Estimated by a model fitted to DFT

ML-HSE06 predicts that the Feᵢ–Y_Hf pair in HfO₂ [Pca2₁] has an Eb for (Y_Hf–Feᵢ)[+3] from Y_Hf[-1] + Feᵢ[+4] (isolated defects minus complex) of 0.93 eV.